Surrogate-model predictions

At the ML-estimated r2SCAN+rVV10 level, the rock-salt terbium arsenide (100)/cubic calcium telluride (100) interface (remark: this method failed a lab check: work of separation) shows a work of separation of 0.5 J/m². At the ML-estimated r2SCAN+rVV10 level, the tetragonal strontium disulfide (112)/hexagonal indium nitride (10-10) interface shows a work of separation of 1.66 J/m². According to ML-estimated r2SCAN+rVV10, the hexagonal rhenium(10-10)/cubic zirconium dodecaboride (100) interface has a work of separation of 4.86 J/m². According to ML-estimated r2SCAN+rVV10, P63/mmc Zr(0001) on P4/mbm V3B2(201) has a work of separation of 4.39 J/m². According to ML-estimated r2SCAN+rVV10, the cubic boron arsenide (111)A/rhombohedral copper indium oxide (01-12) interface has a work of separation of 2.24 J/m². According to ML-estimated r2SCAN+rVV10, C2/c Al2Ge2O7(11-1) on R-3c InBO3(10-14) has a work of separation of 0.73 J/m². According to ML-estimated r2SCAN+rVV10, the fcc gold(110)/orthorhombic scandium aluminate (100) interface (remark: this method failed a lab check: work of separation) has a work of separation of 1.09 J/m². According to ML-estimated r2SCAN+rVV10, the β-TeO3(0001)/trigonal selenium(10-10) interface has a work of separation of 1.55 J/m².